Learned estimates of DFT results for real and hypothetical materials:

With ML-HSE06 + spin-orbit coupling, we obtain for the In0.5625Al0.0625Ga0.375As/In0.5Al0.5As heterojunction on GaAs(001) (remark: this method failed a lab check) an electron barrier from the first layer into the second of 0.49 eV.

Calculations on the GaP/Al0.9375Ga0.0625As0.375P0.625 heterojunction on GaAs(110) with ML-HSE06 + spin-orbit coupling (remark: this method failed a lab check) yield an electron barrier from the first layer into the second of -0.16 eV.

Calculations on the Ge0.90625Sn0.09375/Si0.96875Sn0.03125 heterojunction on Si(001) with ML-HSE06 + spin-orbit coupling (remark: this method failed a lab check) yield an electron barrier from the first layer into the second of -0.31 eV.

Calculations on the AlAs0.4375P0.5625/Al0.125Ga0.875As0.75Sb0.25 heterojunction on MgSe(001) with ML-HSE06 + spin-orbit coupling (remark: this method failed a lab check) yield an electron barrier from the first layer into the second of 0.11 eV.

Calculations on Hg0.0625Mg0.9375S0.625Te0.375/Al0.0625Ga0.9375As0.3125Sb0.6875 on GaSb(001) with ML-HSE06 + spin-orbit coupling (remark: this method failed a lab check) yield an electron barrier from the first layer into the second of -0.52 eV.

With ML-HSE06 + spin-orbit coupling, we obtain for Hg0.3125Zn0.6875S/Hg0.3125Cd0.6875S0.625Se0.375 on InP(001) (remark: this method failed a lab check) an electron barrier from the first layer into the second of -0.48 eV.

Calculations on the In0.6875Ga0.3125As0.5625Sb0.4375/AlAs0.0625Sb0.9375 heterojunction on InAs(001) with ML-HSE06 + spin-orbit coupling (remark: this method failed a lab check) yield an electron barrier from the first layer into the second of 1.08 eV.

With ML-HSE06 + spin-orbit coupling, we obtain for the Zn0.3125Cd0.6875Se/InP heterojunction on GaAs(001) (remark: this method failed a lab check) an electron barrier from the first layer into the second of 0.26 eV.

Calculations on the In0.125Al0.875P/In0.25Ga0.75As0.75P0.25 heterojunction on InP(001) with ML-HSE06 + spin-orbit coupling (remark: this method failed a lab check) yield an electron barrier from the first layer into the second of -0.16 eV.

With ML-HSE06 + spin-orbit coupling, we obtain for the InAs/Al0.9375Ga0.0625As heterojunction on InP(001) (remark: this method failed a lab check) an electron barrier from the first layer into the second of 0.82 eV.

With ML-HSE06 + spin-orbit coupling, we obtain for Al0.5Ga0.5As/In0.3125Ga0.6875As0.625P0.375 on In0.0625Al0.9375As(001) (remark: this method failed a lab check) an electron barrier from the first layer into the second of -0.48 eV.

Calculations on the Si0.125Ge0.875/Hg0.375Zn0.625S heterojunction on Si0.75Ge0.25(001) with ML-HSE06 + spin-orbit coupling (remark: this method failed a lab check) yield an electron barrier from the first layer into the second of -0.55 eV.

Calculations on the In0.1875Al0.625Ga0.1875As0.375P0.625/In0.3125Al0.375Ga0.3125As0.8125P0.1875 heterojunction on GaAs(110) with ML-HSE06 + spin-orbit coupling (remark: this method failed a lab check) yield an electron barrier from the first layer into the second of 0.03 eV.

Calculations on AlAs0.3125P0.6875/In0.0625Ga0.9375P on In0.1875Al0.25Ga0.5625As0.4375P0.5625(001) with ML-HSE06 + spin-orbit coupling (remark: this method failed a lab check) yield an electron barrier from the first layer into the second of 0.30 eV.

Calculations on the Al0.0625Ga0.9375As0.625P0.375/GaAs0.3125P0.6875 heterojunction on GaAs(001) with ML-HSE06 + spin-orbit coupling (remark: this method failed a lab check) yield an electron barrier from the first layer into the second of -0.05 eV.

Calculations on the CdS0.8125Se0.1875/InP heterojunction on GaAs(001) with ML-HSE06 + spin-orbit coupling (remark: this method failed a lab check) yield an electron barrier from the first layer into the second of 0.39 eV.

With ML-HSE06 + spin-orbit coupling, we obtain for the In0.625Al0.375P/Zn0.8125Cd0.1875S0.5625Se0.4375 heterojunction on GaAs(001) (remark: this method failed a lab check) an electron barrier from the first layer into the second of -0.33 eV.

With ML-HSE06 + spin-orbit coupling, we obtain for the Al0.8125Ga0.1875As/In0.6875Ga0.3125As heterojunction on AlAs(110) (remark: this method failed a lab check) an electron barrier from the first layer into the second of -0.69 eV.

Calculations on the Al0.8125Ga0.1875As/Al0.5Ga0.5P heterojunction on GaAs(001) with ML-HSE06 + spin-orbit coupling (remark: this method failed a lab check) yield an electron barrier from the first layer into the second of -0.31 eV.

With ML-HSE06 + spin-orbit coupling, we obtain for the In0.5Al0.5As/Sn heterojunction on InAs(110) (remark: this method failed a lab check) an electron barrier from the first layer into the second of 0.34 eV.

Calculations on the AlAs0.8125P0.1875/Al0.75Ga0.25P heterojunction on AlAs0.625P0.375(110) with ML-HSE06 + spin-orbit coupling (remark: this method failed a lab check) yield an electron barrier from the first layer into the second of -0.05 eV.

With ML-HSE06 + spin-orbit coupling, we obtain for the In0.3125Ga0.6875Sb/In0.625Al0.375As heterojunction on InP(001) (remark: this method failed a lab check) an electron barrier from the first layer into the second of -0.34 eV.

With ML-HSE06 + spin-orbit coupling, we obtain for InAs/Al0.625Ga0.375As0.625Sb0.375 on InP(001) (remark: this method failed a lab check) an electron barrier from the first layer into the second of 1.14 eV.

Calculations on Zn0.4375Cd0.375Mg0.1875S0.1875Te0.8125/Hg0.1875Cd0.8125Se on GaSb(110) with ML-HSE06 + spin-orbit coupling (remark: this method failed a lab check) yield an electron barrier from the first layer into the second of -1.09 eV.

With ML-HSE06 + spin-orbit coupling, we obtain for the In0.1875Ga0.8125As0.1875Sb0.8125/In0.3125Al0.5625Ga0.125Sb heterojunction on AlAs0.0625Sb0.9375(001) (remark: this method failed a lab check) an electron barrier from the first layer into the second of 0.75 eV.

With ML-HSE06 + spin-orbit coupling, we obtain for the GaAs0.125Sb0.875/AlP0.625Sb0.375 heterojunction on Al0.8125Ga0.1875Sb(001) (remark: this method failed a lab check) an electron barrier from the first layer into the second of -0.04 eV.

With ML-HSE06 + spin-orbit coupling, we obtain for the In0.4375Ga0.5625As/In0.25Al0.25Ga0.5As heterojunction on InP0.6875Sb0.3125(001) (remark: this method failed a lab check) an electron barrier from the first layer into the second of 0.33 eV.

With ML-HSE06 + spin-orbit coupling, we obtain for the InAs/In0.125Al0.875As0.0625Sb0.9375 heterojunction on GaAs(001) (remark: this method failed a lab check) an electron barrier from the first layer into the second of 0.61 eV.

Calculations on the In0.4375Al0.5625As0.5P0.5/In0.25Ga0.75Sb heterojunction on InAs(001) with ML-HSE06 + spin-orbit coupling (remark: this method failed a lab check) yield an electron barrier from the first layer into the second of 0.04 eV.

With ML-HSE06 + spin-orbit coupling, we obtain for the Al0.375Ga0.625P/GaP0.9375Sb0.0625 heterojunction on Zn0.5Mg0.5S(001) (remark: this method failed a lab check) an electron barrier from the first layer into the second of 0.19 eV.

Calculations on the In0.3125Al0.625Ga0.0625P/In0.25Al0.75As0.3125P0.6875 heterojunction on InAs(001) with ML-HSE06 + spin-orbit coupling (remark: this method failed a lab check) yield an electron barrier from the first layer into the second of 0.03 eV.

Calculations on the AlSb/Zn0.5Cd0.5Se0.5625Te0.4375 heterojunction on In0.125Al0.875As(001) with ML-HSE06 + spin-orbit coupling (remark: this method failed a lab check) yield an electron barrier from the first layer into the second of -0.26 eV.